Calculated results with some random noise added

* monoclinic HfO2 [P21/c], S on O's site next to W on Hf's site: approximate HSE06 (remark: some electrons of S_O–W_Hf(-3) may be the host's own; a level of S_O–W_Hf may be missing) transition level (3-/-) above Ev 5.1 eV
* 4H-SiC [P63mc], vanadium (V, which isn't a vacancy) on Si's site next to interstitial H: approximate HSE06 binding energy of the complex for neutral defects (energy cost of separating the pair) 2.01 eV
* Al2O3 [C2/m], Cl migration by the interstitial mechanism, θ-phase, charge -1: approximate r²SCAN migration barrier along [0 1 0] 0.11 eV